A machine-learned model estimated all of the following values to approximate the stated functional; they are not calculations or measurements. Some random noise has been added.

In the ML-predicted r2SCAN+rVV10 description of the interface between Rh(001) and spinel-type ZnGa2O4(001) containing N at an areal density of 8.7 nm^-2 (remark: this method failed a lab check: a work of adhesion's change between two substrates), the impurity-modified work of separation is about 0.60 J/m2.
The predicted interfacial work of separation (both surfaces relaxed, impurity retained by the one that binds it more strongly) for NiAl(110) on HfN(001) (rock salt structure) with 2.2e14 atoms/cm² of N where the two meet (remark: this method has passed no lab check, and failed one on pairs that react), using ML-predicted r2SCAN+rVV10, is about 3.2 J/m2.
In the case of bixbyite-type Y2O3(110) covered first with Cl impurities at 8.8e14 cm⁻² and then with Ni(111) (remark: this method failed a lab check: a work of adhesion's change between two substrates), the relaxed adhesion energy (work per area to split the interface, minimized over which surface keeps the impurity) from ML-predicted r2SCAN+rVV10 is 0.5 J/m2.
With ML-predicted r2SCAN+rVV10, the relaxed separation energy per unit area for Sn(100)/C49-type TiSi2(001) with 13.7 Cl atoms per square nanometre between film and substrate (remark: this method has passed no lab check, and failed one on pairs that react) is 1.3 J/m2.
For the relaxed work of separation (impurity left on the energetically preferred surface) for Y(0001) deposited over O at a coverage of 1.31 ML on rock salt-type MgO(001) (remark: this method failed a lab check: a work of adhesion's change between two substrates), the ML-predicted r2SCAN+rVV10 value is 0.74 J/m2.
The work of separation after relaxation obtained with ML-predicted r2SCAN+rVV10 for tetragonal zirconia-type HfO2(001) coated with Rh(001), with an amount of F equivalent to 0.89 ML at the boundary (remark: this method failed a lab check: a work of adhesion's change between two substrates) is 0.82 J/m².
The ML-predicted r2SCAN+rVV10 prediction for the relaxed work of separation (impurity left on the energetically preferred surface) of a film of Sn(100) on B-ended ScB2(0001) (aluminium diboride structure) with F at an areal density of 6.3 nm^-2 at the interface (remark: this method has passed no lab check, and failed one on pairs that react) is 1.72 J/m².
ML-predicted r2SCAN puts the relaxed work of separation (cost per unit area of detaching the film, with the impurity on the more favourable face) for Cd(0001)/baddeleyite-type ZrO2(111) with 11.5 Cl atoms per square nanometre between film and substrate (remark: not checked against measurements) at about 0.2 J/m2.
Entry for the Sn(100)/β-gallia-type Al2O3(100) interface after the addition of H at 1.20 monolayer coverage (remark: this method failed a lab check: a work of adhesion's change between two substrates): ML-predicted r2SCAN+rVV10 work of adhesion (energy per area to part the interface into relaxed surfaces, leaving the impurity where the energy is lower) = 0.5 J/m².
What does ML-predicted r2SCAN give for the separation energy per unit area (after relaxation, impurity kept on the side that minimizes the energy) of the Ta(110)/AlF3(10-10) (rhombohedral trifluoride structure) interface with 5.0 atoms/nm² of H (remark: not checked against measurements)? 0.50 J/m2.
The work of separation that ML-predicted r2SCAN+rVV10 assigns to B-ended aluminium diboride-type ZrB2(0001) coated with Sb(0001), with Ti at 1.71 monolayer coverage at the boundary (remark: this method has passed no lab check, and failed one on pairs that react) is about 3.93 J/m².
The ML-predicted r2SCAN functional places the relaxed separation work (lower of the values for leaving the impurity on the film or on the substrate) for an overlayer of RuAl(110) on spinel-type MgAl2O4(001) with H at a dose of 2.3e14 cm^-2 at the buried interface (remark: not checked against measurements) at 0.74 J/m2.
The ML-predicted r2SCAN+rVV10 number for the relaxed film-substrate work of separation of the Fe(110)/Pt-ended PtCoO2(0001) (delafossite structure) interface with B at 0.17 monolayer coverage (remark: this method has passed no lab check, and failed one on pairs that react) is 5.7 J/m2.
If ML-predicted r2SCAN is used for wurtzite-type ZnO(11-20) covered first with an amount of H equivalent to 1/2 ML and then with In(101) (remark: not checked against measurements), the resulting impurity-modified work of separation is 0.5 J/m².
If ML-predicted r2SCAN is used for a film of Rh(001) on ZrSiO4(101) (zircon structure) with Cl impurities at 2.5e14 cm⁻² at the interface (remark: not checked against measurements), the resulting relaxed film-substrate work of separation is 0.4 J/m2.
For B-ended CuAl2-type Mo2B(001) coated with W(110), with an amount of H equivalent to 1/4 ML at the boundary (remark: not checked against measurements), ML-predicted r2SCAN gives the relaxed separation work as 4.5 J/m².
